Estimated by a model fitted to DFT

## monoclinic HfO2 (P21/c), first-neighbour pair formed by the W_Hf substitutional defect and Nb on the Hf sublattice
ML-HSE06 results
energy gain upon Nb_Hf(-1) + W_Hf(-1) → Nb_Hf–W_Hf(-2): -0.12 eV

## CuAu-I ordered InGaAs2, Fe at an In site next to a Te atom occupying an As site, an ordered alloy
ML-estimated HSE06 results
remark: shallow levels aren't counted
(+1/0) level measured from the valence band maximum: 0.01 eV

## Al2O3, substitutional W on the Al sublattice diffusing with a Al vacancy with charge -2, θ-phase
ML-estimated r2SCAN results
migration barrier: 2.89 eV

## 4H-SiC, phosphorus on the carbon site beside lutetium replacing a silicon atom
ML-HSE06 results
remark: shallow levels aren't counted
transition level above valence band (+1/0): 0.54 eV

## wurtzite GaN (P63mc), first-neighbour pair formed by the Cr_i defect and the N vacancy
surrogate HSE06 results
remark: shallow levels aren't counted
ε(+1/0) measured down from the conduction band edge: 0.69 eV

## zinc-blende ZnSe (F-43m), substitutional In on the Zn sublattice paired with a missing Se atom
surrogate HSE06 results
remark: shallow levels aren't counted
thermodynamic +3/+1 level above the valence band: 0.65 eV

## Hf0.5Zr0.5O2 in hafnia's polar orthorhombic form, with Hf and Zr in alternate (001) planes, Cd at a site normally held by Zr next to Sr on the Zr sublattice
ML-HSE06 results
binding energy (positive if they attract) (between neutral defects): 0.87 eV

## c-boron nitride, vanadium interstitial neighboring a substitutional Sr impurity at the B site
ML-HSE06 hybrid DFT results
binding energy (positive if bound) for E$_F$ at the CBM: 0.74 eV

## zinc-blende GaAs, -1 state of F_As with a neighbouring V_As
surrogate r2SCAN results
long-range migration barrier: 2.54 eV

## α-quartz SiO2, Fe at a site normally held by Si next to an empty Si lattice site
ML-estimated HSE06 results
energy released by the reaction Fe_Si(0) + v_Si(0) → Fe_Si–v_Si(0): 1.69 eV

## wurtzite ZnO (P63mc), complex of substitutional Zr on the Zn sublattice and a H interstitial
ML-estimated HSE06 results
energy lowering upon pairing, Zr_Zn(+2) + H_i(+1) + 2 e⁻ → Zr_Zn–H_i(+1): -0.37 eV

## rutile SnO2, In occupying one Sn site with P at a site normally held by O as its nearest neighbour
ML-estimated HSE06 results
complex binding energy, In_Sn(-1) + P_O(+5) → In_Sn–P_O(+4): 2.8 eV

## wurtzite AlN, beryllium at an aluminum site paired with a molybdenum atom occupying an aluminum site
estimated HSE06 results
binding energy for E_F pinned at mid-gap: 0.68 eV

## TiN, vacancy-mediated Re_N (V_N partner), rock-salt
estimated r2SCAN results
long-range migration barrier: 3.86 eV

## bixbyite In2O3 (Ia-3), Sc_In-Ta_In complex
estimated HSE06 results
fixed-charge binding energy for Sc_In(0) + Ta_In(+2) → Sc_In–Ta_In(+2): 0.15 eV

## rutile (TiO2), Nb on Ti's site next to Se on O's site
ML-predicted HSE06 results
binding energy (positive if they attract) (Fermi level at the host's own trapped hole's level): -0.08 eV

## monoclinic ZrO2 (P21/c), interstitial Na and an extra O atom between lattice sites on neighbouring sites
surrogate HSE06 results
binding energy with pair and constituents neutral: 2.73 eV

## rock-salt MgO, substitutional Te on the O sublattice diffusing with a O vacancy in charge state +1
estimated r2SCAN results
long-range migration barrier: 4.31 eV

## wurtzite BeO, B_Be substitutional defect next to Y substituting for Be
ML-estimated HSE06 results
remark: shallow levels aren't counted
charge transition level (+2/0) below the conduction band minimum: 3.23 eV

## rhombohedral LaAlO3, 1NN complex of the Ti-on-Al substitution with a single La vacancy
ML-estimated HSE06 results
remark: shallow levels aren't counted
ε(0/-1) referenced to the valence band edge: 0.53 eV

## InGaZnO4 (P2/m), nearest-neighbor pair of an O atom at an interstitial site and substitutional B on the Zn sublattice, an ordered alloy
ML-HSE06 results
complex binding energy, B_Zn(+1) + O_i(+1) → B_Zn–O_i(+2): 0.21 eV

## cubic Y2O3, Cl_O-Zn_Y pair
surrogate HSE06 results
remark: shallow levels aren't counted
position of the 0/-2 level above the VBM: 5.02 eV

## GaP (F-43m), migration of interstitial B, zinc-blende, charge +3
ML-predicted r2SCAN results
long-range migration barrier: 1.28 eV

## diamond-cubic Ge (Fd-3m), As occupying one Ge site adjacent to a single C interstitial
ML-estimated HSE06 results
binding energy at E_F = mid-gap: 0.34 eV